Machine-learning estimates, not calculations

Task: estimate the ML-r2SCAN+rVV10 result for ZnTe(100) [F-43m] covered by BeSe(110) [F-43m].
Answer: work of separation W_sep 0.4 J/m2

Q: What does ML-r2SCAN+rVV10 give for CdCl2(0001) [R-3m] covered by Pd2Si(0001) [P-62m] (remark: this method failed a lab check: work of separation)?
A: The work of separation W_sep is 0.5 J/m2.

Q: What does ML-r2SCAN+rVV10 give for P(010) [Cmce] covered by Ba2ZnAs2(010) [Ibam]?
A: The work of separation W_sep is 0.6 J/m2.

Task: estimate the ML-r2SCAN+rVV10 result for Ag3Sn(001) [Pmmn] covered by Ru2B3(10-12) [P63/mmc].
Answer: work of separation W_sep 2.8 J/m2

Q: What does ML-r2SCAN+rVV10 give for I4/mmm VNi3(001) on F-43m BP(110) (remark: this method failed a lab check: work of separation)?
A: The work of separation W_sep is 3.6 J/m2.

Task: estimate the ML-r2SCAN+rVV10 result for Sr(111) on MgO(110) (rock salt structure) (remark: this method failed a lab check: a work of adhesion's change between two substrates).
Answer: work of separation W_sep 1.5 J/m2

Task: estimate the ML-r2SCAN+rVV10 result for SrCaSn(001) [Pnma] covered by InAs(111)A [F-43m].
Answer: work of separation W_sep 1 J/m2

Task: estimate the ML-r2SCAN+rVV10 result for NbBO4(100) [I41/amd] covered by Ta3AlC2(0001) [P63/mmc] (remark: this method failed a lab check: work of separation).
Answer: work of separation W_sep 2.6 J/m2

Q: What does ML-r2SCAN+rVV10 give for I4/mmm TiAl3(101) on P6322 Ni3N(0001)?
A: The work of separation W_sep is 4.3 J/m2.

Q: What does ML-r2SCAN+rVV10 give for Ce(111) on top of Co2Si-type Ni2Si(100) (remark: this method has passed no lab check, and failed one on pairs that react)?
A: The work of separation W_sep is 3.4 J/m2.

Q: What does ML-r2SCAN+rVV10 give for Li(111) [Im-3m] covered by Ta2B(001) [I4/mcm]?
A: The work of separation W_sep is 2.3 J/m2.

Task: estimate the ML-r2SCAN+rVV10 result for YCu5(10-10) [P6/mmm] covered by FeAl3Si2(110) [Pbcn].
Answer: work of separation W_sep 2.7 J/m2

Task: estimate the ML-r2SCAN+rVV10 result for I4/mmm Y2BiO2(101) on Pm-3m ErMg(100).
Answer: work of separation W_sep 2.1 J/m2

Task: estimate the ML-r2SCAN+rVV10 result for Sc3InN(110) [Pm-3m] covered by YbHg(111) [Pm-3m].
Answer: work of separation W_sep 1.9 J/m2

Q: What does ML-r2SCAN+rVV10 give for Rb2O(100) [Fm-3m] covered by ZnF2(100) [P42/mnm]?
A: The work of separation W_sep is 0.6 J/m2.

Task: estimate the ML-r2SCAN+rVV10 result for CuScS2(11-20) [P3m1] covered by Ba2HfS4(110) [I4/mmm].
Answer: work of separation W_sep 0.8 J/m2

Q: What does ML-r2SCAN+rVV10 give for P63/mmc Ru(0001) on P-4m2 Si3Ge(110) [diamond structure (100)] (remark: this method failed a lab check: work of separation)?
A: The work of separation W_sep is 3.7 J/m2.

Task: estimate the ML-r2SCAN+rVV10 result for PbTiO3(100) [P4mm] covered by NdGa2(10-11) [P6/mmm] (remark: this method failed a lab check: work of separation).
Answer: work of separation W_sep 2.1 J/m2

Task: estimate the ML-r2SCAN+rVV10 result for WC(10-11) [P-6m2] covered by RuAl(100) [Pm-3m].
Answer: work of separation W_sep 5.8 J/m2

Q: What does ML-r2SCAN+rVV10 give for SnS2(0001) [P-3m1] covered by BaTiSi3O9(0001) [P-6c2]?
A: The work of separation W_sep is 0.3 J/m2.

Task: estimate the ML-r2SCAN+rVV10 result for Im-3m Ta(110) on R-3m SrZrN2(10-14) (remark: this method failed a lab check: work of separation).
Answer: work of separation W_sep 1.9 J/m2

Q: What does ML-r2SCAN+rVV10 give for Hf2Si(001) [I4/mcm] covered by VRh3(111) [Pm-3m]?
A: The work of separation W_sep is 4.9 J/m2.

Task: estimate the ML-r2SCAN+rVV10 result for CuAl2(110) [I4/mcm] covered by Ru(10-11) [P63/mmc].
Answer: work of separation W_sep 5.1 J/m2

Task: estimate the ML-r2SCAN+rVV10 result for CsH(110) [Fm-3m] covered by TiH2(112) [I4/mmm] (remark: this method failed a lab check: work of separation).
Answer: work of separation W_sep 1 J/m2

Task: estimate the ML-r2SCAN+rVV10 result for Pm-3m NiAl(110) on P4/nmm BiOBr(001) (remark: this method failed a lab check: work of separation).
Answer: work of separation W_sep 0.3 J/m2

Q: What does ML-r2SCAN+rVV10 give for InGaSb2(001) [P-4m2] [zincblende (100)] covered by YInO3(10-10) [P63cm]?
A: The work of separation W_sep is 1.2 J/m2.

Task: estimate the ML-r2SCAN+rVV10 result for GaN(110) [F-43m] covered by CdCl2(0001) [R-3m].
Answer: work of separation W_sep 0.3 J/m2

Q: What does ML-r2SCAN+rVV10 give for CuGaO2(01-12) [R-3m] covered by CoGa3(001) [P42/mnm] (remark: this method failed a lab check: work of separation)?
A: The work of separation W_sep is 1.4 J/m2.

Task: estimate the ML-r2SCAN+rVV10 result for R-3m CaCN2(11-20) on Fd-3m Si(110).
Answer: work of separation W_sep 1.1 J/m2

Task: estimate the ML-r2SCAN+rVV10 result for LaSeF(10-10) [P63/mmc] covered by SrTl(100) [Pm-3m] (remark: this method failed a lab check: work of separation).
Answer: work of separation W_sep 1 J/m2

Q: What does ML-r2SCAN+rVV10 give for NaN3(11-20) [R-3m] covered by Cu2HgSiS4(010) [Pmn21]?
A: The work of separation W_sep is 0.3 J/m2.

Q: What does ML-r2SCAN+rVV10 give for PbSb2O6(11-20) [P-31m] covered by SrPd2(111) [Fd-3m] (remark: this method failed a lab check: work of separation)?
A: The work of separation W_sep is 2.1 J/m2.